Estimated by a model fitted to DFT

ML-predicted r2SCAN+rVV10 gives a NbBO4(110)/RuTe2(111) stack a work of separation of 0.27 J/m².
ML-predicted r2SCAN+rVV10 gives a rhombohedral Al2O3(0001)/Li2S(111) stack a work of separation of 1.71 J/m².
ML-predicted r2SCAN+rVV10 predicts that Ce(111) on MoSi-ended Mo3Si(001) (A15 structure) (remark: this method has passed no lab check, and failed one on pairs that react) has a work of separation of 3.18 J/m².
ML-predicted r2SCAN+rVV10 predicts that a ScAl3(111)/YGe(010) stack has a work of separation of 2.17 J/m².
ML-predicted r2SCAN+rVV10 predicts that an Yb(111)/Ta3Al2C(110) stack has a work of separation of 2.3 J/m².
ML-predicted r2SCAN+rVV10 gives a TaN(10-10) [P-62m]/rhombohedral Al2O3(01-12) stack (remark: this method failed a lab check: work of separation) a work of separation of 1.95 J/m².
ML-predicted r2SCAN+rVV10 gives a Sn(100)/sinoite-structured Si2N2O(010) stack (remark: this method failed its lab check) a work of separation of 1.12 J/m².
ML-predicted r2SCAN+rVV10 gives a Ta4AlC3(0001)/cubic CuI(100) stack (remark: this method failed a lab check: work of separation) a work of separation of 1.2 J/m².
ML-predicted r2SCAN+rVV10 predicts that a FeNi3(110)/PrN(100) stack (remark: this method failed a lab check: work of separation) has a work of separation of 2.52 J/m².
ML-predicted r2SCAN+rVV10 gives P6/mmm NbAu2(10-10) on I4/mcm CuAl2(101) a work of separation of 3.56 J/m².
ML-predicted r2SCAN+rVV10 predicts that a rhombohedral InSe(0001)/hexagonal MoTe2(0001) stack has a work of separation of 0.24 J/m².
ML-predicted r2SCAN+rVV10 predicts that Fd-3m YPt2(111) on Pm-3m Pd3Sn(100) has a work of separation of 3.87 J/m².